Please note that all values here are machine-learned estimates of the indicated method's results, not actual calculations or measurements. Some random noise has been added.

With exchange and correlation described by estimated HSE06, the binding energy (positive if they attract) (between neutral defects) for a molybdenum–vacancy defect pair (Mo_i–V_O) in monoclinic hafnium dioxide is 1.6 eV.
With the estimated HSE06 functional, the binding energy (positive if they attract) (between neutral defects) for a defect pair of Pt at an interstitial site and H incorporated on the P sublattice in gallium phosphide works out to 3.28 eV.
System: the Cl-Al pair (Cl_O–Al_i) in bixbyite In2O3 (#206); functional: estimated HSE06; association energy for neutral defects (positive if bound): about -1.49 eV.
According to estimated HSE06, the binding energy (positive if bound) for neutral defects for a pair made of interstitial vanadium and interstitial vanadium in disilicon dinitride oxide (Cmc21, No. 36) equals about 2.0 eV.
Q: What is the estimated r2SCAN dopant segregation energy (best interface site relative to the semiconductor interior, negative if the interface is preferred) for C at a site normally held by Si located at the Si(110)/Lu boundary (remark: an idealized interface)? A: -1.0 eV.
Q: What is the estimated r2SCAN+rVV10 work of separation (relaxed, with the impurity staying on whichever surface gives the lower energy) for Au(111) on B-ended NbB2(0001) (aluminium diboride type) with Ti at a dose of 1.2e15 cm^-2 where the two meet (remark: this method has passed no lab check, and failed one on pairs that react)? A: 4.7 J m⁻².
With exchange and correlation described by estimated r2SCAN, the segregation energy for W at an interstitial site in the interfacial region of Bi (arsenic type)/Si(111) (remark: an idealized interface) is -0.1 eV.
The estimated r2SCAN functional places the segregation energy (energy change on moving the dopant from inside the semiconductor to its most stable interface site) for a substitutional Te atom at the interface that Si(111) forms with TiGe2 (remark: an idealized interface) at -1.3 eV.
Based on estimated r2SCAN+rVV10, the relaxed separation work for the Pt(111)/In2O3(11-20) (corundum structure) boundary decorated with 9.8e14 P atoms per square centimetre (remark: this method failed a lab check: a work of adhesion's change between two substrates) is estimated at 1.2 J m⁻².
With exchange and correlation described by estimated r2SCAN, the relaxed separation work for the Li(110)/N-ended Ta2N(-12-11) (ε-Fe2N type) junction incorporating Cl at a coverage of 0.17 ML (remark: not checked against measurements) is about 2.1 J m⁻².
If estimated HSE06 is used for a defect pair of a vacancy on the antimony sublattice and a cobalt-on-gallium substitution in zincblende gallium antimonide (F-43m, no. 216), the resulting binding energy of the complex (positive = bound) for neutral pair from neutral constituents is about 1.0 eV.
For the Pd–Sr complex (Pd_Ge–Sr_Si) in zinc blende Si0.5Ge0.5 (F-43m, No. 216, ordered alloy), the estimated HSE06 binding energy (positive if they attract) (between neutral defects) is about 1.9 eV.
Estimated HSE06 puts the binding energy for neutral pair from neutral constituents (isolated defects minus complex) for Ni on Si's site next to S on Si's site in diamond cubic Si (Fd-3m) at about 2.2 eV.
As for a film of Cu(001) on NiSi(011) (MnP type) with N impurities at 7.6e14 cm⁻² at the interface (remark: not checked against measurements), the relaxed interfacial work of separation with estimated r2SCAN comes out at 1.56 J m⁻².
For the interstitial detachment energy (cost of moving the added interstitial far from the cluster, all species neutral) of the Pd_i defect trapped by a vacancy whose nearest neighbours include three N in α-Ge, estimated HSE06 yields 1.93 eV.
